Machine-learning estimates, not calculations

compound & theory & remark & work of separation [J/m²] \\
\hline
InSe (0001) (P-6m2) with a Ta$_2$N (0001) overlayer & ML-r2SCAN+rVV10 & this method failed a lab check: work of separation & 1.98 \\
RhSi (001) (FeSi type)–Ce (001) interface & ML-r2SCAN+rVV10 & this method has passed no lab check, and failed one on pairs that react & 3.06 \\
ZrC (001) (rock salt type)–V (110) interface & ML-r2SCAN+rVV10 & this method has passed no lab check, and failed one on pairs that react & 3.95 \\
rhombohedral GeTe (11-20) with a Ru$_2$Si (010) overlayer & ML-r2SCAN+rVV10 & this method failed a lab check: work of separation & 2.45 \\
P-6m2 NbN(10-10) on R-3c PrAlO3(10-14) & ML-r2SCAN+rVV10 & this method failed a lab check: work of separation & 1.39 \\
Re (10-10) with a Cr$_3$Si (100) overlayer & ML-r2SCAN+rVV10 & - & 5.83 \\
hexagonal MoS$_2$ (0001) with a RhTe (10-10) overlayer & ML-r2SCAN+rVV10 & this method failed a lab check: work of separation & 0.3 \\
Sr$_2$GeSe$_4$ (100) with a ZrSe$_3$ (001) overlayer & ML-r2SCAN+rVV10 & - & 0.32 \\
W$_2$C (111) (ζ-Fe2N type)–Ca (001) interface & ML-r2SCAN+rVV10 & this method has passed no lab check, and failed one on pairs that react & 2.4 \\
TaO$_2$ (100) with a PtSn$_2$ (111) overlayer & ML-r2SCAN+rVV10 & - & 0.41 \\
ThGe (100) with a Ni$_3$Se$_2$ (11-20) overlayer & ML-r2SCAN+rVV10 & - & 2.94 \\
InVO$_4$ (010) with a Mo (111) overlayer & ML-r2SCAN+rVV10 & this method failed a lab check: work of separation & 2.07 \\